Machine-learning estimates, not calculations

monoclinic HfO2, substitutional rhenium on the hafnium sublattice next to a H_i interstitial
functional: surrogate HSE06
remark: shallow levels aren't counted
thermodynamic +1/0 level above the valence band: 3.69 eV

anatase (TiO2), substitutional Mg on the Ti site immediately neighbouring the La_Ti substitutional defect
functional: surrogate HSE06
remark: shallow levels aren't counted
ε(+1/0) − E_V: 0.95 eV

cubic Y2O3 (Ia-3), nearest-neighbor pair of a Ga_Y substitution and C at an Y site
functional: ML-estimated HSE06
remark: shallow levels aren't counted
transition level for +3/+2 relative to the VBM: 0.5 eV

α-quartz SiO2, Nb on the Si site next to an extra, interstitial K atom
functional: ML-estimated HSE06
remark: shallow levels aren't counted
ε(+2/+1) − E_V: 3.5 eV

hexagonal La2O3, nearest-neighbour pair of the Cl-on-O substitution and Lu substituting for La
functional: ML-HSE06
remark: shallow levels aren't counted
E(0/-1) − E_VBM: 5.04 eV

monoclinic ZrO2 (P21/c), Mn atom at an interstitial site beside Nb replacing a Zr atom
functional: ML-estimated HSE06
remark: shallow levels aren't counted
thermodynamic 0/-1 level above the valence band: 4.38 eV

beta-Si3N4 (P63/m), B on Si's site next to C on N's site
functional: ML-estimated HSE06
remark: shallow levels aren't counted
location of ε(-1/-2) above the valence band edge: 3.25 eV

zinc-blende ZnTe, complex of B on the Zn site and Nb on the Zn site
functional: ML-estimated HSE06
remark: shallow levels aren't counted
E(+2/+1) − E_VBM: 0.98 eV

orthorhombic Si2N2O, nearest-neighbour pair of P on the Si sublattice and Cl at a site normally held by O
functional: ML-estimated HSE06
remark: shallow levels aren't counted
ε(0/-2) referenced to the valence band edge: 5.25 eV

4H-SiC, complex of substitutional Cl on the Si site and Au at a site normally held by Si at nearest-neighbour separation
functional: ML-predicted HSE06
remark: shallow levels aren't counted
ε(-1/-2) above the valence band maximum: 2.53 eV

diamond cubic Si (Fd-3m), Cr at an interstitial site immediately neighbouring P substituting for Si
functional: surrogate HSE06
remark: shallow levels aren't counted
+2/+1 charge-state transition energy above the VBM: 0.57 eV

bixbyite Sc2O3, N at a site normally held by O paired with Mn on the Sc sublattice at nearest-neighbour distance
functional: ML-predicted HSE06
remark: shallow levels aren't counted
ε(+2/+1) referenced to the valence band edge: 1.97 eV

Hf0.5Zr0.5O2 in hafnia's polar orthorhombic form, with Hf and Zr in alternate (001) planes, N_O substitution beside Cu on the Zr site
functional: ML-predicted HSE06
remark: shallow levels aren't counted
+2/+1 level, VBM-referenced: 2.09 eV

wurtzite ZnO, Li on Zn's site next to Se on O's site
functional: estimated HSE06
remark: shallow levels aren't counted
+1/0 thermodynamic level (from VBM): 0.88 eV

rutile SnO2, nearest-neighbor pair of W at a Sn site and a F atom occupying an O site
functional: estimated HSE06
remark: shallow levels aren't counted
+3/+2 level, VBM-referenced: 1.83 eV

zinc-blende SiGe (F-43m), As_Ge-Fe_i complex, an ordered alloy
functional: surrogate HSE06
remark: shallow levels aren't counted
+1/0 charge-state transition energy above the VBM: 1.05 eV

zinc-blende ZnS, Si_S-Sr_Zn pair
functional: surrogate HSE06
remark: shallow levels aren't counted
thermodynamic charge transition level (-1/-2) from the valence band: 2.22 eV

corundum (Al2O3), Sb on Al's site next to interstitial Fe
functional: estimated HSE06
remark: shallow levels aren't counted
transition level above valence band (+2/+1): 4.12 eV

wurtzite GaN (P63mc), interstitial C in the first coordination shell of the Ni interstitial
functional: ML-estimated HSE06
remark: shallow levels aren't counted
transition level above valence band (+2/+1): 1.27 eV

wurtzite AlN, Cl on N's site next to interstitial Ni
functional: ML-HSE06
remark: shallow levels aren't counted
0/-1 thermodynamic level (from VBM): 5.48 eV

zinc-blende InP, interstitial Mn atom and the P vacancy side by side
functional: ML-predicted HSE06
remark: shallow levels aren't counted
ε(+1/0) − E_V: 0.9 eV

h-BN, nearest-neighbor pair of a Ga_B substitution and B at a N site
functional: ML-estimated HSE06
remark: shallow levels aren't counted
transition level above valence band (0/-1): 3.23 eV

CuAu-I ordered InGaAs2, Cl_As-Hf_Ga complex, an ordered alloy
functional: ML-estimated HSE06
remark: shallow levels aren't counted
ε(+3/+1) referenced to the valence band edge: 0.13 eV

bixbyite In2O3, nearest-neighbor pair of a Li atom at an interstitial site and C at an O site
functional: surrogate HSE06
remark: shallow levels aren't counted
ε(+3/+1) referenced to the valence band edge: 2.32 eV